Estimates, from a fitted model

Table. ML-estimated formation enthalpy [eV/atom].
Br₃Cl₃Cs₂Sn | -1.63
AuCu₃Te₂ | -0.12
Ti₂.₈₉Os₁.₁₁ | -0.41
DyAs2 | -1.07
Ag₃Se₂ | -0.11
Na₂Te₂ | -0.80
GaGeTe₃ | -0.27
Fe₄Ga₂Se₂Te₅ | -0.35
Cl₄KSb | -1.40
P2₁/m MoTi₃ | -0.07
Cu₂S₅ | -0.11
Zn3Rh | -0.36
K2WO3 | -2.01
F₄RbY | -3.99
Al₂H₁₂Ni₃ | -0.04
AlSn | 0.01